AuSn(10-10) (P63/mmc)/Y3GaO6(110) (Cmc21)
functional: ML-r2SCAN+rVV10 with HSE06 band edges
remark: this method failed a lab check
p-type Schottky barrier height: 3.42 eV

Bi4Se3(0001) (R-3m)/PtS2(0001) (P-3m1)
functional: ML-r2SCAN+rVV10 with HSE06 band edges
remark: this method failed a lab check
p-type Schottky barrier height: 0.88 eV

Ti(10-11) (P63/mmc)/Lu2O3(110) (Ia-3)
functional: ML-r2SCAN+rVV10 with HSE06 band edges
remark: this method failed a lab check
p-type Schottky barrier height: 4.55 eV

Pt(100) (Fm-3m)/Ba2MgWO6(100) (Fm-3m)
functional: ML-r2SCAN+rVV10 with HSE06 band edges
remark: this method failed a lab check
p-type Schottky barrier height: 2.77 eV

Zr3Te(110) (I-4)/CaO(100) (Fm-3m)
functional: ML-r2SCAN+rVV10 with HSE06 band edges
remark: this method failed a lab check
p-type Schottky barrier height: 4.46 eV

TbAs(100) (Fm-3m)/Ag2ZnSnS4(001) (I-42m)
functional: ML-r2SCAN+rVV10 with HSE06 band edges
remark: this method failed a lab check; 4f levels left out
p-type Schottky barrier height: 0.99 eV

Hf3Ge(110) (P42/n)/GdTaO4(001) (P2/c)
functional: ML-r2SCAN+rVV10 with HSE06 band edges
remark: this method failed a lab check; 4f levels left out
p-type Schottky barrier height: 4.53 eV

Fe(100) (Im-3m)/LaFeO3(100) (Pnma)
functional: ML-r2SCAN+rVV10 with HSE06 band edges
remark: this method failed a lab check
p-type Schottky barrier height: 2.51 eV

Ti5Se4(110) (I4/m)/ScAl3N4(010) (Cm) [wurtzite (11-20)]
functional: ML-r2SCAN+rVV10 with HSE06 band edges
remark: this method failed a lab check
p-type Schottky barrier height: 2.96 eV

HoTl(110) (Pm-3m)/AlN(10-10) (P63mc)
functional: ML-r2SCAN+rVV10 with HSE06 band edges
remark: this method failed a lab check; 4f levels left out
p-type Schottky barrier height: 3.15 eV

P63/mmc Mg(0001) on Fm-3m SrO(100)
functional: ML-r2SCAN+rVV10 with HSE06 band edges
remark: this method failed a lab check
p-type Schottky barrier height: 3.66 eV

WB(001) (I41/amd)/ThOTe(001) (P4/nmm)
functional: ML-r2SCAN+rVV10 with HSE06 band edges
remark: this method failed a lab check
p-type Schottky barrier height: 0.87 eV

Nb3Sn(100) (Pm-3n)/AgBr(100) (Fm-3m)
functional: ML-r2SCAN+rVV10 with HSE06 band edges
remark: this method failed a lab check
p-type Schottky barrier height: 1.30 eV

Ti3O(10-11) (P-31c)/ZnS(100) (Fm-3m)
functional: ML-r2SCAN+rVV10 with HSE06 band edges
remark: this method failed a lab check
p-type Schottky barrier height: 1.82 eV

R-3 Mo3Te4(10-11) on P-43m Cu3VSe4(100)
functional: ML-r2SCAN+rVV10 with HSE06 band edges
remark: this method failed a lab check
p-type Schottky barrier height: 0.61 eV

Ta(110) (Im-3m)/GaGeTe(0001) (R-3m)
functional: ML-r2SCAN+rVV10 with HSE06 band edges
remark: this method failed a lab check
p-type Schottky barrier height: 0.17 eV